# Estimates from a network trained on simulations (not simulated directly)

According to ML-r2SCAN with HSE06 band edges, Ga vacancy in InGaP2 (R3m) (remark: further charges may be stable) has a (+/0) level's depth below the conduction band minimum of 0.66 eV.

At the ML-DD-RSH-CAM level, interstitial Tc in BaSi7P10 (P1) (remark: further charges may be stable) shows a (+/0) level's depth below the conduction band minimum of 0.65 eV.